These calculated values have been blurred a little, so none is exact

approximate HSE06 predicts that interstitial vanadium diffusion in bulk 2H-tungsten disulfide (charge state +2, unpaired electrons: 3) (remark: r2SCAN's barrier changed by -0.15 eV from the smaller supercell to the larger, so it may not be converged in the cell's size) has a ΔEm for migration in the (0 0 1) plane of 1.43 eV.

approximate r2SCAN predicts that Au migration by the interstitial mechanism in Al2O3 (C2/m) (θ-phase, charge -1) (remark: In r2SCAN a form with the displaced host atom further from the guest, or the host further rearranged, lies up to 0.5 eV below the lowest compact form) has a hopping barrier for long-range diffusion (along [0 1 0]) of 1.61 eV.